cubic AlNi3 in Pm-3m, no. 221, aluminum–nickel anti-site defect pair, charge: 0; ML-r2SCAN meta-GGA; ΔE for site exchange of a nearby atom pair: 1.07 eV